compound	symmetry	theory	remark	result
amorphous B<sub>0.73</sub>La<sub>0.22</sub>Al<sub>0.05</sub>O<sub>x</sub>N<sub>y</sub> (N/(N+O) = 0.09)	-	ML-r²SCAN	a learned potential made the glass	energy of formation (E<sub>form</sub>) -2.77 eV atom⁻¹
P-3m1 PtS<sub>2</sub> (0001)/Pnma Ca<sub>2</sub>Ge (100) junction	-	ML-r²SCAN+rVV10	this method failed a lab check	work of separation per unit area 1.07 J m⁻²
Ca<sub>12</sub>HN<sub>6</sub>Cl<sub>2</sub>F<sub>3</sub>	Pna2<sub>1</sub>	ML-r²SCAN	-	effective mass of a hole (m*<sub>h</sub>) 11.1 m0
P63/mmc Al5C3N(0001) on P4/nmm LaOF(101), fit 3	-	ML-r²SCAN+rVV10	this method failed a lab check	work of separation per unit area 0.89 J m⁻²